Surrogate-model predictions

formula  functional  remark  result
cubic Laves phase YNi₂(111) on a cubic SrMg(111) substrate  surrogate r²SCAN+rVV10  -  separation work 2.32 J/m2
hexagonal SrPd₅(0001) on a hexagonal lead iodide (0001) substrate  surrogate r²SCAN+rVV10  this method failed a lab check: work of separation  separation work 0.79 J/m2
cubic iridium(100) on a scheelite-type calcium tungstate (001) substrate  surrogate r²SCAN+rVV10  this method failed a lab check: work of separation  separation work 1.07 J/m2
fcc copper(111) on a tetragonal scandium phosphate (100) substrate  surrogate r²SCAN+rVV10  this method failed a lab check: work of separation  separation work 0.64 J/m2
tetragonal terbium oxytelluride (102) on a rhombohedral NaInSe₂(011̄2) substrate  surrogate r²SCAN+rVV10  -  separation work 0.57 J/m2
Pm-3m ZrRu(100) on Pm-3m MgPd(110)  surrogate r²SCAN+rVV10  -  separation work 3.08 J/m2
lead(111)/Hf-terminated strontium hafnate (101) interface  surrogate r²SCAN+rVV10  this method failed a lab check: a work of adhesion's change between two substrates  ideal work of separation (W_sep) 0.62 J/m2
rhombohedral barium titanate (112̄0) on a rhombohedral aluminum fluoride (101̄4) substrate  surrogate r²SCAN+rVV10  -  separation work 1.49 J/m2